Crystal	Space group	Theory	Resistivity–mean free path product along the worst axis [×10⁻¹⁶ Ω m²]
BCu3Nb2Sb5Th3	Pmmm, no. 47	ML-r2SCAN meta-GGA	71